Task: estimate the ML-HSE06+SOC result for the In₀.₃₇₅Ga₀.₆₂₅As₀.₀₆₂₅Sb₀.₉₃₇₅/InAs interface on a (001) InAs₀.₅₆₂₅P₀.₄₃₇₅ substrate (remark: this method failed a lab check).
Answer: hole barrier from the first layer into the second 0.76 eV

Q: What does ML-HSE06 give for the (110) surface of ZrSeS in P213 (from the bulk band edges)?
A: The ionization energy is 6.52 eV.

Task: estimate the ML-r2SCAN result for BaZn₂S₃ in Cmc2₁, orthorhombic (at 300 K).
Answer: isotopically pure lattice thermal conductivity 2.19 W/(m K)

Task: estimate the ML-r2SCAN result for SrAl₂Ti₂O₈ in P3̄c1, trigonal.
Answer: static permittivity 8.3

Q: What does ML-HSE06 give for Cuᵢ in Lu₂SeO₆ in P2₁2₁2₁, orthorhombic (remark: further charges may be stable)?
A: The transition level above valence band (+1/0) is 3.85 eV.

Q: What does ML-r2SCAN give for LiAlSnTa₂WO₁₂ in P4̄2₁m, tetragonal?
A: The predicted band gap is 2.93 eV.

Task: estimate the ML-r2SCAN result for a-Si18.2Al10.2B8O63.6 (remark: a learned potential made the glass).
Answer: static dielectric constant 4.48

Task: estimate the ML-r2SCAN+rVV10 result for amorphous Ge44Se25Te31 (remark: a learned potential made the glass).
Answer: Young's modulus 25.7 GPa

Task: estimate the ML-r2SCAN result for the (101) surface of Ga3FeAl4 in P4/mmm.
Answer: work function 4.26 eV

Task: estimate the ML-r2SCAN result for CaCuWO₅ in C2/c, monoclinic.
Answer: energy of formation -2.21 eV/atom

Task: estimate the ML model of a dielectric-dependent hybrid+SOC result for the BaTi₀.₇₅Zr₀.₂₅O₃/KNb₀.₇₅Ta₀.₂₅O₃ interface on a (001) CaSnO₃ substrate (remark: this method failed a lab check).
Answer: electron barrier from the first layer into the second -0.41 eV

Task: estimate the ML-HSE06 result for In_Cd in CuCdGaS₃ in Cm, monoclinic (remark: further charges may be stable).
Answer: transition level above valence band (+1/0) 1.38 eV

Task: estimate the ML-r2SCAN result for the (2 1 3) ScCu₂In₂ surface in I4/mmm, tetragonal.
Answer: work function 4.11 eV

Q: What does ML-r2SCAN with HSE06's shift give for Se₀.₇₂As₀.₁₄Te₀.₁₄ glass (remark: a learned potential made the glass; this method failed a lab check)?
A: The predicted Tauc gap is 1.15 eV.

Task: estimate the ML-r2SCAN+rVV10 with HSE06 band edges result for hexagonal GaS(0001) deposited on orthorhombic Te₂SO₇(110), coincidence cell 2.
Answer: valence offset (film less substrate) 2.07 eV

Task: estimate the ML-r2SCAN result for the Ca–Zn antisite pair in VZn₆Ca in P4/mmm, tetragonal (charge: 0).
Answer: energy to exchange two nearby atoms 1.65 eV

Task: estimate the ML-r2SCAN+rVV10 result for monolayer h-BN on PdBi2.
Answer: unrelaxed work of separation 0.27 J/m²

Q: What does ML-r2SCAN+rVV10 give for In₀.₅₆Al₀.₄₄O₁.₅ glass (remark: a learned potential made the glass)?
A: The density is 5.41 g/cm³.

Q: What does ML-r2SCAN give for Sc₈ZnGa₂ in C2/m, monoclinic?
A: The phonon-limited resistivity at 300 K is 157 μΩ cm.

Task: estimate the ML model of the study of adsorption in HSE06 (starting from r2SCAN's structures) result for the (0 1 0) Mo₄N₅ surface in C2/m, monoclinic.
Answer: adsorption energy of N by HSE06 -0.21 eV

Q: What does ML-r2SCAN give for a film of crystalline Cr₃W on a-HfO₂ (remark: a learned potential made the glass)?
A: The unrelaxed work of separation is 3.09 J/m².

Q: What does ML-r2SCAN give for NiGe₃ in P2₁, monoclinic?
A: The shear modulus is 56 GPa.

Task: estimate the ML-r2SCAN with hybrid band edges result for the interface between a-Ta₀.₇Si₀.₃O₂.₃₅ and InGaAs₂ (remark: a learned potential made the glass; this method failed a lab check).
Answer: electron barrier 2.22 eV

Q: What does ML-HSE06 give for Rb₂TlVH₆ in R3̄m, rhombohedral?
A: The electronic permittivity is 3.92.

Task: estimate the ML-HSE06 result for the (1 1 1̄) KNaGa₂Ti₄O₁₂ surface in P2₁/m, monoclinic (from the bulk band edges).
Answer: ionization energy 7.53 eV

Q: What does ML-r2SCAN+rVV10 with HSE06 band edges give for F_S in BiInOS₂ in P2₁/m, monoclinic (in the growth that favours it most) (remark: further charges may be stable)?
A: The formation energy with Fermi level in mid gap is -0.01 eV.

Task: estimate the ML-r2SCAN+rVV10 with HSE06 band edges result for cubic Ir(111) on hexagonal InN(112̄0) (remark: this method failed a lab check).
Answer: electron barrier -0.65 eV

Q: What does ML-r2SCAN+U and HSE06 give for BaMnIrO₆ in P312, trigonal?
A: The electronic permittivity is 5.70.

Task: estimate the ML-r2SCAN result for Na₆SnC₃ in P6₃/mmc, hexagonal.
Answer: predicted band gap 0.00 eV

Q: What does ML-r2SCAN+rVV10 with HSE06 band edges give for I4/mmm Ba2SnO4(001) on Fm-3m RbH(110)?
A: The valence offset (film less substrate) is -0.60 eV.

Task: estimate the ML-r2SCAN result for the (1 0 0) HfZrZnCdPd₄ surface in P4/mmm, tetragonal.
Answer: work function 4.30 eV

Q: What does ML-r2SCAN give for lanthanum cobalt oxide in Imma, orthorhombic?
A: The hole mass is 1.71 m_e.